monoclinic As2 Ba1 (Pc, monoclinic), S atom occupying an As lattice site | ML-r²SCAN+rVV10 with HSE06 band edges (remark: further charges may be stable) | transition level above valence band (+1/0): 0.52 eV
orthorhombic chromium tantalate (Pna21, orthorhombic), As atom occupying a Cr lattice site | ML-r²SCAN with HSE06 band edges (remark: further charges may be stable) | transition level above valence band (+1/0): 2.32 eV
AlF3 (Cmcm), O on F's site | ML-DD-RSH-CAM (remark: further charges may be stable) | transition level above valence band (+1/0): 4.44 eV
orthorhombic Ag1 K2 Sb1 (Cmcm, orthorhombic), Se atom occupying a Sb lattice site | ML-HSE06 (remark: further charges may be stable) | transition level above valence band (+1/0): 1.63 eV
monoclinic gallium niobate (C2/m, monoclinic), vanadium atom occupying a Nb lattice site | ML-DD-RSH-CAM (remark: further charges may be stable) | transition level above valence band (+1/0): 1.51 eV
tetragonal zinc silicon arsenide (I-42d, tetragonal), Si-on-Zn antisite | ML-DD-RSH-CAM (remark: further charges may be stable) | transition level above valence band (+1/0): 1.35 eV
Ba3Si4P6 (P21/m), O on P's site | ML-r²SCAN with HSE06 band edges (remark: further charges may be stable) | transition level above valence band (+1/0): 1.18 eV
trigonal Bi2 S1 Te2 (P-3c1, trigonal), S-on-Bi antisite | ML-HSE06 (remark: further charges may be stable) | transition level above valence band (+1/0): 0.33 eV
orthorhombic Ba3 F10 Hf1 (Cmcm, orthorhombic), O atom occupying a F lattice site | ML-r²SCAN with HSE06 band edges (remark: further charges may be stable) | transition level above valence band (+1/0): 2.10 eV
monoclinic P6 S18 Zn4 (C2/m, monoclinic), Br atom occupying a S lattice site | ML-r²SCAN+rVV10 with HSE06 band edges (remark: further charges may be stable) | transition level above valence band (+1/0): 1.48 eV
monoclinic indium(III) oxide (C2/m, monoclinic), Cl atom occupying an O lattice site | ML-PBE0 (remark: further charges may be stable) | transition level above valence band (+1/0): 2.87 eV
InGaAs2 (R3m), As on In's site | ML-DD-RSH-CAM (remark: further charges may be stable) | transition level above valence band (+1/0): 0.55 eV
PbZrO3 (Pbam), Re on Zr's site | ML-r²SCAN with HSE06 band edges (remark: further charges may be stable) | transition level above valence band (+1/0): 2.45 eV
trigonal Ag2 Ga1 In1 O4 (P-3m1, trigonal), Ca atom occupying an Ag lattice site | ML-HSE06 (remark: further charges may be stable) | transition level above valence band (+1/0): 1.68 eV
MgZnSe2 (P3m1), Al on Mg's site | ML-HSE06 (remark: further charges may be stable) | transition level above valence band (+1/0): 2.75 eV
cubic Ac3 Ge1 Na1 Te3 (I4132, cubic), Gd atom occupying a Na lattice site | ML-r²SCAN with HSE06 band edges (remark: further charges may be stable; 4f levels left out) | transition level above valence band (+1/0): 0.90 eV
Ra2ScTaO6 (Fm-3m), O vacancy | ML-HSE06 (remark: further charges may be stable) | transition level above valence band (+1/0): 4.16 eV
monoclinic zinc metasilicate (C2/c, monoclinic), Cl atom occupying an O lattice site | ML-r²SCAN with HSE06 band edges (remark: further charges may be stable) | transition level above valence band (+1/0): 4.93 eV
Bi6Ti3TeO18 (P1), C on O's site | ML-HSE06 (remark: further charges may be stable) | transition level above valence band (+1/0): 2.71 eV
trigonal silicon dioxide (P3121, trigonal), S atom occupying an O lattice site | ML-PBE0 (remark: further charges may be stable) | transition level above valence band (+1/0): 2.00 eV
orthorhombic calcium metatantalate (Cmm2, orthorhombic), O vacancy | ML-HSE06 (remark: further charges may be stable) | transition level above valence band (+1/0): 4.37 eV
monoclinic Ni1 P4 Si3 (Cm, monoclinic), Si vacancy | ML-r²SCAN with HSE06 band edges (remark: further charges may be stable) | transition level above valence band (+1/0): 0.09 eV
orthorhombic As2 Ca2 O5 (Pnma, orthorhombic), Sc atom occupying a Ca lattice site | ML-r²SCAN with HSE06 band edges (remark: further charges may be stable) | transition level above valence band (+1/0): 3.04 eV
monoclinic O7 Pb2 Si2 Zn1 (C2/c, monoclinic), interstitial Pb | ML-HSE06 (remark: further charges may be stable) | transition level above valence band (+1/0): 3.20 eV